Estimated by a model fitted to DFT

With estimated r2SCAN+rVV10, we obtain for CuZn(110) in contact with HfSi(210) (FeB structure) (remark: this method has passed no lab check, and failed one on pairs that react) a work of separation of 2.7 J m⁻². With estimated r2SCAN+rVV10, we obtain for the NaI(110) [Fm-3m]/Ca2PI(10-14) [R-3m] interface a work of separation of 0.4 J m⁻². With estimated r2SCAN+rVV10, we obtain for the MoB2(10-11) [R-3m]/KSnAs(10-10) [P63mc] interface (remark: this method failed a lab check: work of separation) a work of separation of 1.4 J m⁻². Calculations on Pnma Co2Si(001) on I41/a ZrGeO4(001) with estimated r2SCAN+rVV10 (remark: this method failed a lab check: work of separation) yield a work of separation of 1.1 J m⁻². Calculations on the Zn(0001) [P63/mmc]/Cu2ZnGeS4(103) [I-42m] interface with estimated r2SCAN+rVV10 (remark: this method failed a lab check: work of separation) yield a work of separation of 0.7 J m⁻². With estimated r2SCAN+rVV10, we obtain for the ThTe(110) [Pm-3m]/Cu2HgGeS4(110) [I-42m] interface (remark: this method failed a lab check: work of separation) a work of separation of 1.9 J m⁻². Calculations on AgMg(110) in contact with Li2CO3(001) (zabuyelite structure) with estimated r2SCAN+rVV10 (remark: this method failed a lab check: a work of adhesion's change between two substrates) yield a work of separation of 0.4 J m⁻². Calculations on Pm-3m NiAl(110) on P4mm BaTiO3(100) with estimated r2SCAN+rVV10 (remark: this method failed a lab check: work of separation) yield a work of separation of 1.8 J m⁻². Calculations on the Cr2AlC(10-10) [P63/mmc]/Cu(100) [Fm-3m] interface with estimated r2SCAN+rVV10 yield a work of separation of 2.4 J m⁻². Calculations on the La(100) [Fm-3m]/BaSnO3(100) [Pm-3m] interface with estimated r2SCAN+rVV10 (remark: this method failed a lab check: work of separation) yield a work of separation of 3.3 J m⁻². With estimated r2SCAN+rVV10, we obtain for P-42m AgIn5Se8(001) on P4/nmm LaOCl(001) a work of separation of 0.4 J m⁻². Calculations on R-3m Ba3Nb2O8(01-12) on Fm-3m Mg2Sn(110) with estimated r2SCAN+rVV10 yield a work of separation of 0.8 J m⁻².